ML estimates for known or invented materials (not calculations):

We ran ML-r2SCAN on Ba2ZnSn3 [Fmmm] and found that its formation energy with spin-orbit coupling is -0.6 eV/atom.